ML estimates for possibly hypothetical materials (not simulated directly)

La0.5Y0.5Al0.25Sc0.75O3/K0.5Ag0.5NbO3 on PbTiO3(001); an ML model of a dielectric-dependent hybrid + SOC (remark: this method failed a lab check); conduction band discontinuity ΔE_c (positive if higher in K0.5Ag0.5NbO3): -3.39 eV
Pb0.5Ba0.5ZrO3/Sr0.5Ba0.5TiO3 on a (001) Ba0.5Pb0.5Hf0.75Ge0.25O3 substrate; an ML model of a dielectric-dependent hybrid + SOC (remark: this method failed a lab check); conduction band discontinuity ΔE_c (positive if higher in Ba0.5Sr0.5TiO3): -1.28 eV